Estimates for ideal, clean interfaces

bcc K(110)/sillenite Bi12GeO20(110) junction by ML-predicted r2SCAN+rVV10 (remark: this method failed a lab check: work of separation) => work of separation 1.11 J/m²
fcc Ni(110)/rhombohedral RbSmSe2(10-14) junction by ML-predicted r2SCAN+rVV10 (remark: this method failed a lab check: work of separation) => work of separation 1.55 J/m²
Fm-3m LaH2(110) on I-42m V3S(100) by ML-predicted r2SCAN+rVV10 => work of separation 1.87 J/m²
tetragonal CuAu(001)/orthorhombic NiSi(001) junction by ML-predicted r2SCAN+rVV10 => work of separation 3.66 J/m²
tetragonal TaTe4(100)/cubic Fe(110) junction by ML-predicted r2SCAN+rVV10 => work of separation 1.6 J/m²
I4/m Ti5Te4(110) on Pnma ZrGe(001) by ML-predicted r2SCAN+rVV10 => work of separation 1.32 J/m²
rhombohedral NiCl2(0001)/rhombohedral AlF3(01-12) junction by ML-predicted r2SCAN+rVV10 => work of separation 0.16 J/m²
tetragonal WSi2(110)/wurtz-stannite Cu2CdSiSe4(010) junction by ML-predicted r2SCAN+rVV10 (remark: this method failed a lab check: work of separation) => work of separation 1.24 J/m²
P-6m2 WN(0001) on R-3m Ti5Al2C3(0001) by ML-predicted r2SCAN+rVV10 => work of separation 6.11 J/m²
β-gallia-type Ga2O3(100)–Pt3Sn(111) interface by ML-predicted r2SCAN+rVV10 (remark: this method failed a lab check: a work of adhesion's change between two substrates) => work of separation 0.7 J/m²
monoclinic Nb6C5(11-1)/tetragonal MnIr(101) junction by ML-predicted r2SCAN+rVV10 => work of separation 3.38 J/m²
cubic Rb2Se(110)/orthorhombic PtO2(010) junction by ML-predicted r2SCAN+rVV10 => work of separation 1.14 J/m²
Y-terminated YB2(0001)–Pd(111) interface by ML-predicted r2SCAN+rVV10 (remark: this method has passed no lab check, and failed one on pairs that react) => work of separation 4.4 J/m²
C15 LuIr2(100)/cubic BaZrO3(100) junction by ML-predicted r2SCAN+rVV10 (remark: this method failed a lab check: work of separation) => work of separation 2.02 J/m²
Fm-3m YSe(100) on P6/mmm VB2(10-11) by ML-predicted r2SCAN+rVV10 => work of separation 2.04 J/m²
hexagonal Ru(10-11)/rock-salt HoS(100) junction by ML-predicted r2SCAN+rVV10 => work of separation 2.6 J/m²
Im-3m Li(110) on Fm-3m Ac(110) by ML-predicted r2SCAN+rVV10 => work of separation 1.12 J/m²
monoclinic SrAl4O7(100)/rhombohedral La4Ti3O12(01-12) junction by ML-predicted r2SCAN+rVV10 => work of separation 1.51 J/m²
rhombohedral KDyS2(10-14)/cubic BaSnO3(100) junction by ML-predicted r2SCAN+rVV10 => work of separation 1.82 J/m²
rhombohedral NaYS2(10-11)/β-ZrMo2O8(11-1) junction by ML-predicted r2SCAN+rVV10 => work of separation 0.76 J/m²
Pm-3m TbMg(100) on R-3 MnTiO3(01-12) by ML-predicted r2SCAN+rVV10 (remark: this method failed a lab check: work of separation) => work of separation 3.14 J/m²
orthorhombic Ti3B4(001)/cubic SiC2N4(110) junction by ML-predicted r2SCAN+rVV10 (remark: this method failed a lab check: work of separation) => work of separation 0.95 J/m²
NaTaO3(010)–Pb(111) interface by ML-predicted r2SCAN+rVV10 (remark: this method failed a lab check: a work of adhesion's change between two substrates) => work of separation 0.45 J/m²
P63/mmc BaAgSb(10-12) on Immm RbO(011) by ML-predicted r2SCAN+rVV10 => work of separation 0.32 J/m²